{"compound": "Fe2O5", "space_group": "Pmmn, orthorhombic", "system": "temp. 300 K", "method": "ML-r²SCAN+U+rVV10", "100 × κ_C/(κ_P + κ_C)": 3.2}
{"compound": "MgAuIrAg", "space_group": "Pbam, orthorhombic", "method": "ML-DFT (r2SCAN)", "unscreened free-carrier plasma energy ħω_p [eV]": 5.25}
{"compound": "Tl3Te3S5", "space_group": "P-1, triclinic", "method": "ML-r²SCAN+rVV10", "isochoric specific heat capacity (298 K) [J g⁻¹ K⁻¹]": 0.224}
{"compound": "BaSr3Ca2Zr4O14", "space_group": "I4/mmm, tetragonal", "method": "ML-DFT (r2SCAN)", "effective LO phonon energy ħω_LO [meV]": 61.7}
{"compound": "MgAg2H15C21N6", "space_group": "P-1", "method": "ML-r²SCAN+rVV10", "∂E_g/∂p [meV/GPa]": -60}
{"compound": "PbV3O8", "space_group": "C2, monoclinic", "method": "ML-r²SCAN+U and HSE06", "sub-bandgap reflectance": 0.132}
{"compound": "Cu2Pd9Ga", "space_group": "P4/mmm, tetragonal", "method": "ML-DFT (r2SCAN)", "largest intraband plasma frequency [eV]": 5.10}
{"compound": "CaHg2ZnTe4", "space_group": "I-4, tetragonal", "method": "ML-r²SCAN+rVV10 and r²SCAN", "polaron-renormalised hole mass [m0]": 0.78}
{"compound": "Hf3Ta3TiAl9", "space_group": "P-6m2, hexagonal", "method": "ML-DFT (r2SCAN)", "imaginary part of the dielectric constant due to interband transitions at 0.5 eV": 62}
{"compound": "MgCo4Ni7", "space_group": "P-1, triclinic", "method": "ML-DFT (r2SCAN)", "largest atom-resolved magnetic moment [μB]": 1.99}
{"compound": "CaZr3Sc5N8", "space_group": "I4/mmm", "method": "ML-DFT (r2SCAN)", "elastic stiffness C13 [GPa]": 98}
{"compound": "Sr8Sb7PO28", "space_group": "P4/nmm", "method": "ML-DFT (r2SCAN)", "average sound speed v_avg [km/s]": 4.16}
{"compound": "LaTiSi2Ir4", "space_group": "R3, rhombohedral", "method": "ML-DFT (r2SCAN)", "imaginary part of the dielectric constant due to interband transitions at 1.5 eV": 23.7}
{"compound": "Ta2RuPtSn2", "space_group": "I-42d, tetragonal", "method": "ML-hybrid DFT (HSE06)", "estimated minimum direct band gap with spin-orbit coupling [eV]": 1.59}
{"compound": "GeTi2Zn", "space_group": "I4/mmm, tetragonal", "system": "neutral missing Ge atom (V_Ge)", "method": "ML-DFT (r2SCAN)", "change in total cell magnetization due to one vacancy [μB]": 0.015}
{"compound": "AgInSnS4", "space_group": "I-4, tetragonal", "method": "ML-r²SCAN+rVV10", "estimated minimum direct band gap with spin-orbit coupling [eV]": 1.51}